Estimated by a model fitted to DFT

Crystal	Space group	Case	Functional	Result
SiC	-	vacancy-mediated N_Si (V_Si partner) [0], 3C	ML-predicted r2SCAN	energy barrier for diffusion (excluding formation) 6.26 eV
CdTe	-	interstitial W carrying total charge 0, zinc-blende	ML-r2SCAN	long-range migration barrier 0.97 eV
HfSiO4	-	interstitially diffusing W carrying total charge +3, zircon-type	surrogate HSE06	migration energy 1.14 eV
ZnO	-	Ag atom at an interstitial site [+2], wurtzite	estimated r2SCAN	migration energy 0.5 eV
α-Al2O3	-	substitutional I on the O sublattice diffusing with a O vacancy, q = -1	ML-r2SCAN	rate-limiting migration barrier 5.03 eV
CoSi2	Fm-3m	vacancy-mediated Ta_Si (V_Si partner), fluorite-type	ML-predicted r2SCAN	migration barrier 2.13 eV
Si	Fd-3m	As migration by the interstitial mechanism, diamond-cubic, charge +3	ML-estimated r2SCAN	kinetic barrier to long-range diffusion 1.39 eV
In2O3	-	Cd on the In site paired with a In vacancy [-4], bixbyite	estimated HSE06	activation energy for migration 2.09 eV
AlAs	F-43m	interstitial Si diffusion, zinc-blende, charge -1	surrogate r2SCAN	energy barrier for diffusion (excluding formation) 0.97 eV
ZnSe	-	Be interstitial in charge state +2, zinc-blende	ML-r2SCAN	rate-limiting migration barrier 0.72 eV
Au	Fm-3m	Zn migration by the vacancy mechanism, fcc, on Au's site, paired with a vacancy of Au	estimated r2SCAN	migration barrier 0.58 eV
Ge	Fd-3m	gallium migration by the vacancy mechanism, diamond-cubic, on Ge's site, paired with a vacancy of Ge, charge +1	ML-r2SCAN	migration energy 1.2 eV